Properties predicted by machine learning for real and hypothetical materials (not calculations):

According to ML-r²SCAN, the Mg₃Co/amorphous SiO₂ interface (remark: a learned potential made the glass; this method failed a lab check) has an eWF of 3.3 eV.